Ru5PtAl6 (space group Cmmm) | ML-r2SCAN | ω$_{p}$: 6.01 eV
rhombohedral Ti$_{4}$S$_{3}$N (space group R$\bar{3}$m, no. 166) | ML-r2SCAN | plasma energy ħω_p (r2SCAN): 3.41 eV
hexagonal intermetallic La$_{3}$IrLu$_{3}$Mg$_{2}$ (space group P$\bar{6}$2m, no. 189) | ML-r2SCAN | ω$_{p}$: 2.32 eV
tetragonal Ca$_{2}$Se$_{4}$GaGe$_{3}$ (space group P$\bar{4}$m2, no. 115) | ML-r2SCAN | ω$_{p}$: 3.84 eV
orthorhombic rhodium vanadium ruthenium boride Rh$_{2}$VRu$_{5}$B$_{2}$ (space group Ama2, no. 40) | ML-r2SCAN | ω$_{p}$: 3.43 eV
rhombohedral holmium tantalum sulfide Ho$_{4}$TaS$_{8}$ (space group R$\bar{3}$m, no. 166) | ML-r2SCAN | ω$_{p}$: 1.68 eV
MgPd12Pt3 (space group P4/mmm) | ML-r2SCAN | ω$_{p}$: 4.75 eV
CaFeAl3 (space group Pm-3m) | ML-r2SCAN | ω$_{p}$: 2.19 eV
Y9V3B4 (space group Aea2) | ML-r2SCAN | ω$_{p}$: 1.22 eV
monoclinic Mg$_{6}$As$_{2}$Se (space group C2/m, no. 12) | ML-r2SCAN | plasma energy ħω_p (r2SCAN): 2.78 eV
tetragonal vanadium cobalt germanide V$_{4}$CoGe (space group I422, no. 97) | ML-r2SCAN | ω$_{p}$: 2.22 eV
tetragonal ordered Ba$_{0.25}$Ca$_{0.75}$BiS (space group I4/mmm, no. 139) | ML-r²SCAN+rVV10 | ω$_{p}$: 5.26 eV
orthorhombic intermetallic La$_{2}$Cu$_{3}$Sn$_{6}$ (space group Cmcm, no. 63) | ML-r2SCAN | ω$_{p}$: 3.01 eV
cubic intermetallic Zr$_{3}$Ga (space group Pm$\bar{3}$m, no. 221) | ML-r2SCAN | ω$_{p}$: 3.89 eV
orthorhombic gold tin selenide AuSnSe (space group Pnma, no. 62) | ML-r²SCAN+rVV10 | ω$_{p}$: 3.47 eV
tetragonal chromium palladium platinum phosphide CrPd$_{4}$PtP (space group P4/mmm, no. 123) | ML-r2SCAN | ω$_{p}$: 4.00 eV